Surrogate-model predictions:

We ran ML-r2SCAN+U on SrCoTi2O6 [Pmm2] (remark: without LO-TO splitting) and found that its ω_max(Γ) is 791 cm^-1.
When Na2PdPb4 [C2/m] is calculated with ML-HSE (remark: without LO-TO splitting), the ω_max(Γ) is 172 cm^-1.
We ran ML-r²SCAN on BaMg9In3 [C2/m] (remark: without LO-TO splitting) and found that its ω_max(Γ) is 273 cm^-1.
When LiCd2AuS4 [Cmmm] is calculated with ML-r2SCAN+rVV10 (remark: without LO-TO splitting), the ω_max(Γ) is 336 cm^-1.
When Sr4AlTaO8 [P21/c] is calculated with ML-r²SCAN (remark: without LO-TO splitting), the ω_max(Γ) is 865 cm^-1.
We ran ML-r2SCAN+rVV10 on Mn3Bi2PbSe2S6 [Cmc21] (remark: without LO-TO splitting) and found that its ω_max(Γ) is 308 cm^-1.
When InV3O9 [C2/c] is calculated with ML-r²SCAN (remark: without LO-TO splitting), the ω_max(Γ) is 1032 cm^-1.
When ThCu4O8 [R-3m] is calculated with ML-r²SCAN (remark: without LO-TO splitting), the ω_max(Γ) is 681 cm^-1.
When InSb(BO3)2 [R-3] is calculated with ML-r²SCAN (remark: without LO-TO splitting), the ω_max(Γ) is 1233 cm^-1.
We ran ML-r2SCAN+rVV10 on In2TeSe2 [C2/m] (remark: without LO-TO splitting) and found that its ω_max(Γ) is 222 cm^-1.
We ran ML-r2SCAN+rVV10 on AsTe5 [Cmcm] (remark: without LO-TO splitting) and found that its ω_max(Γ) is 178 cm^-1.
When AlHfNbO6 [P42nm] is calculated with ML-r²SCAN (remark: without LO-TO splitting), the ω_max(Γ) is 836 cm^-1.
When CaTaCuSbO7 [P-1] is calculated with ML-HSE (remark: without LO-TO splitting), the ω_max(Γ) is 826 cm^-1.
We ran ML-r²SCAN on Nd4O4Se3 [P21/c] (remark: without LO-TO splitting) and found that its ω_max(Γ) is 527 cm^-1.
When Be2Pd3O8 [C2/m] is calculated with ML-r²SCAN (remark: without LO-TO splitting), the ω_max(Γ) is 792 cm^-1.
We ran ML-r²SCAN on Sr4Sn3GeN8 [R-3m] (remark: without LO-TO splitting) and found that its ω_max(Γ) is 606 cm^-1.
When In(SeO3)Br [P21/c] is calculated with ML-r2SCAN+rVV10 (remark: without LO-TO splitting), the ω_max(Γ) is 823 cm^-1.
We ran ML-r²SCAN on SrCuOsO5 [C2/c] (remark: without LO-TO splitting) and found that its ω_max(Γ) is 789 cm^-1.
We ran ML-r²SCAN on Sr2CaUS6 [P21/c] (remark: without LO-TO splitting) and found that its ω_max(Γ) is 374 cm^-1.
When C12H19N5O2 [P-1] is calculated with ML-r²SCAN (remark: without LO-TO splitting), the ω_max(Γ) is 3256 cm^-1.
We ran ML-r²SCAN on B2Hf2O7 [C2/m] (remark: without LO-TO splitting) and found that its ω_max(Γ) is 1277 cm^-1.
When LiZnAlF6 [P321] is calculated with ML-r²SCAN (remark: without LO-TO splitting), the ω_max(Γ) is 655 cm^-1.
We ran ML-r2SCAN+U on MnCrFe2O8 [C2/m] (remark: without LO-TO splitting) and found that its ω_max(Γ) is 777 cm^-1.
When Ca2LuSc3Al8O20 [P2/c] is calculated with ML-r²SCAN (remark: without LO-TO splitting), the ω_max(Γ) is 930 cm^-1.
We ran ML-r²SCAN on Nb6Y2O [P-1] (remark: without LO-TO splitting) and found that its ω_max(Γ) is 396 cm^-1.
We ran ML-r²SCAN on Zn3MoO6 [R3] (remark: without LO-TO splitting) and found that its ω_max(Γ) is 789 cm^-1.
We ran ML-r2SCAN+rVV10 on Gd2CF2 [P-3m1] (remark: without LO-TO splitting) and found that its ω_max(Γ) is 508 cm^-1.
When Rb9Tl3B4Se12 [R32] is calculated with ML-r2SCAN+rVV10 (remark: without LO-TO splitting), the ω_max(Γ) is 745 cm^-1.
When CaCoON [R-3c] is calculated with ML-r²SCAN (remark: without LO-TO splitting), the ω_max(Γ) is 737 cm^-1.
When LaSbSiO6 [P6322] is calculated with ML-r²SCAN (remark: without LO-TO splitting), the ω_max(Γ) is 784 cm^-1.
When La4RhIrSe2 [P2/m] is calculated with ML-r2SCAN+rVV10 (remark: without LO-TO splitting), the ω_max(Γ) is 174 cm^-1.
We ran ML-r²SCAN on ZrNb3Sb6IrO26 [P212121] (remark: without LO-TO splitting) and found that its ω_max(Γ) is 907 cm^-1.